Machine-learning estimates, not calculations

Cu3Au(111) deposited on BeO(10-10) was studied in ML-predicted r²SCAN+rVV10 (remark: this method failed a lab check: work of separation), where its work of separation equals 1.1 J/m².
Within ML-predicted r²SCAN+rVV10, TiSi2(021) (Cmcm) deposited on Al(100) is found to have a work of separation of 2 J/m².
YB6(110) deposited on CuInS2(101) was studied in ML-predicted r²SCAN+rVV10 (remark: this method failed a lab check: work of separation), where its work of separation equals 1.6 J/m².
Zr2Si(101) deposited on YSe(100) was studied in ML-predicted r²SCAN+rVV10, where its work of separation equals 1.8 J/m².
Within ML-predicted r²SCAN+rVV10, Fd-3m C(110) on I4/mmm Ba2HfS4(001) is found to have a work of separation of 0.9 J/m².
In(001) deposited on ferroelectric orthorhombic ZrO2(100) was studied in ML-predicted r²SCAN+rVV10 (remark: this method failed a lab check: work of separation), where its work of separation equals 0.4 J/m².
Within ML-predicted r²SCAN+rVV10, a Sn(100)/Si2N2O(110) (sinoite structure) stack (remark: this method failed its lab check) is found to have a work of separation of 1.1 J/m².
Within ML-predicted r²SCAN+rVV10, Pnma Nb2C(201) on Fm-3m PbSe(100) (remark: this method failed a lab check: work of separation) is found to have a work of separation of 2.3 J/m².
Within ML-predicted r²SCAN+rVV10, Nb3Au(110) deposited on AlInAs2(100) [zincblende (110)] (remark: this method failed a lab check: work of separation) is found to have a work of separation of 2.8 J/m².
Ru(10-10) deposited on RbLuS2(0001) was studied in ML-predicted r²SCAN+rVV10 (remark: this method failed a lab check: work of separation), where its work of separation equals 0.5 J/m².
Within ML-predicted r²SCAN+rVV10, PbF2(110) deposited on Cu2O(111) is found to have a work of separation of 0.8 J/m².
InP(110) deposited on CuInSe2(101) was studied in ML-predicted r²SCAN+rVV10, where its work of separation equals 0.7 J/m².